Machine-learning estimates, not calculations

estimated r2SCAN+rVV10 predicts that CrB4(100) on a Mo2B(101) substrate has a work of interfacial separation of 5.2 J/m^2.

estimated r2SCAN+rVV10 gives BaZrO3(110) on a ZrOS(110) substrate a work of interfacial separation of 1.7 J/m^2.

estimated r2SCAN+rVV10 gives Pb(111) on a TaC(100) substrate a work of interfacial separation of 1.1 J/m^2.

estimated r2SCAN+rVV10 gives Hf(10-10) on a SnF3(100) substrate (remark: this method failed a lab check: work of separation) a work of interfacial separation of 3.2 J/m^2.

estimated r2SCAN+rVV10 gives Fm-3m InTe(100) on P63/mmc WSe2(0001) (remark: this method failed a lab check: work of separation) a work of interfacial separation of 0.3 J/m^2.

estimated r2SCAN+rVV10 predicts that TiN(100) on a ThCl4(001) substrate (remark: this method failed a lab check: work of separation) has a work of interfacial separation of 0.7 J/m^2.

estimated r2SCAN+rVV10 predicts that TaB2(10-11) on a KBrO3(11-20) substrate (remark: this method failed a lab check: work of separation) has a work of interfacial separation of 2.7 J/m^2.

estimated r2SCAN+rVV10 gives P-3m1 Zr5Te6(10-11) on Fm-3m Ag(110) a work of interfacial separation of 1 J/m^2.